| Compound | Theory | Remark | Conduction band offset E_c(In0.875Al0.125As) − E_c(InAs0.0625P0.9375) [eV] |
|---|---|---|---|
| InAs0.0625P0.9375/In0.875Al0.125As on In0.25Al0.75As(110) | ML-HSE06 with spin–orbit coupling | this method failed a lab check | -0.23 |